{"formula": "Cr3 Ga1 Se8 Ti1", "sg": "R3m, rhombohedral", "xc": "ML-DFT-r2SCAN", "predicted bandgap [eV]": 0.38}
{"formula": "Li4 N4 Sn1", "sg": "R3m, rhombohedral", "xc": "ML-DFT-r2SCAN", "predicted bandgap [eV]": 0.14}
{"formula": "Al1 In2 Se6 Y1", "sg": "C2/c, monoclinic", "xc": "ML-r²SCAN+rVV10", "predicted bandgap [eV]": 1.57}
{"formula": "Ba(IO3)2", "sg": "C2/c", "xc": "ML-DFT-r2SCAN", "predicted bandgap [eV]": 4.12}